Predictions of a model fitted to DFT for known or invented materials (not calculations).

Formula	Space group	Case	Method	Remark	Result
Co	Pm-3n	isolated Te impurity	ML-r²SCAN	-	heat of solution with respect to the pure elemental solute 1.18 eV
SrGa2P2	P2_1/c	-	ML-r2SCAN+rVV10	-	shear modulus μ 36.8 GPa
Ta10As3Se2	Pnnm	neutral Se vacancy defect, Se-rich conditions	ML-r²SCAN	-	formation energy E_f 2.56 eV
AgCuZnSnTe4	I-4	Au on Zn's site	ML-HSE	further charges may be stable	ε(0/-) − Ev 0.05 eV
LaNiIn	P-62m	-	ML-r²SCAN	-	plasma frequency 3.08 eV
AcH2I	P-3m1	Br on the I site	an ML model of the study of a defect (r2SCAN+rVV10, against HSE06's band edges)	further charges may be stable	defect formation energy E_f (EF at midgap, most favorable chemical potentials) 0.60 eV
glassy antimony-selenium-sulfur (52 at.% Sb, 37 at.% Se and 11 at.% S)	-	-	ML-HSE	a learned potential made the glass	predicted E_gap (excl. tail states) 1.55 eV
DyZnTe	P4/mbm	-	ML-r²SCAN	-	bulk modulus K 60 GPa
Ac4Sb2AsP	P2/m	-	ML-r2SCAN+rVV10	-	ΔHf -1.61 eV/atom
β-Ga2O3(100)/RhO2 interface	-	-	ML-r²SCAN	-	specific interfacial energy 1.77 J/m²
TaPdAu2	P2_1/m	-	ML-r²SCAN	-	bulk modulus K 194 GPa
NaSc3GeS7	P2_1	-	an ML model of a calculation of effective masses (r2SCAN on HSE06's structure, without spin-orbit coupling)	-	⟨mh*⟩ 1.38 m_0
NaCdF3	R3c	Nd on Cd's site	ML-r2SCAN with HSE06 band edges	further charges may be stable; 4f levels left out	ε(+/0) − Ev 5.28 eV
amorphous La41Zr21Ni19Hf19 oxynitride with 46% N	-	-	ML-r²SCAN	a learned potential made the glass	total dielectric constant (electronic + ionic) 25.0
CuAl3Se	I4/mcm	neutral Se vacancy, Se-rich	ML-r²SCAN	-	formation energy E_f 2.65 eV
(102)-oriented Ni8Ge surface	I4/mmm	-	ML-RPBE	-	RPBE adsorption energy of H -0.52 eV